amorphous Ge–As–Sb–Te (32 at.% Ge, 30 at.% As, 8 at.% Sb and 30 at.% Te)
functional: ML-DFT-r2SCAN
remark: a learned potential made the glass
static dielectric constant ε_0: 26.4